ML-r²SCAN gives ordered K0.5Na0.5BeF3 [C2/c] (remark: without LO-TO splitting) a highest Γ-point phonon frequency of 915 1/cm. ML-HSE gives NdAsO4 [I41/amd] (remark: without LO-TO splitting) a highest Γ-point phonon frequency of 895 1/cm. ML-r2SCAN+rVV10 gives CrNbSe4 [P-6m2] (remark: without LO-TO splitting) a highest Γ-point phonon frequency of 332 1/cm. ML-r²SCAN predicts that LaAu [Pnma] (remark: without LO-TO splitting) has a highest Γ-point phonon frequency of 120 1/cm. ML-r2SCAN+U predicts that Mn3CoSe4O13 [P-1] (remark: without LO-TO splitting) has a highest Γ-point phonon frequency of 847 1/cm. ML-r²SCAN gives NaLa12Sn2VO24 [P1] (remark: without LO-TO splitting) a highest Γ-point phonon frequency of 629 1/cm. ML-PBEsol+U gives Ba3Cu2HgSe9 [P-1] (remark: without LO-TO splitting) a highest Γ-point phonon frequency of 259 1/cm. ML-r²SCAN gives Cd4BeTe5 [I-4] (remark: without LO-TO splitting) a highest Γ-point phonon frequency of 411 1/cm. ML-r²SCAN predicts that SrCaCo [C2/m] (remark: without LO-TO splitting) has a highest Γ-point phonon frequency of 240 1/cm. ML-r²SCAN gives AgBiTeCl2 [Cmcm] (remark: without LO-TO splitting) a highest Γ-point phonon frequency of 204 1/cm. ML-r2SCAN+rVV10 gives Sr3Li3DyP12 [P2] (remark: without LO-TO splitting) a highest Γ-point phonon frequency of 492 1/cm. ML-r2SCAN+rVV10 gives BaCuScTe2Se [Cmcm] (remark: without LO-TO splitting) a highest Γ-point phonon frequency of 223 1/cm.